These calculated values have been blurred a little, so none is exact

approximate HSE06 run on monoclinic HfO2, substitutional La on the Hf site next to Si on the Hf sublattice finished: (0/-1) level measured from the valence band maximum = 1.2 eV